Estimated by a model fitted to DFT

Formula	Functional	Work of separation [J/m²]
P63mc BeO(11-20) on Pnma GeS(100)	estimated r²SCAN+rVV10	0.3